Estimates from a network trained on simulations for materials that may not exist.

Ni3SnS4 [I-42m] by ML-r2SCAN meta-GGA -> absorption cross section per unit volume of a small sphere in water from 400 to 700 nm 22 μm²/μm³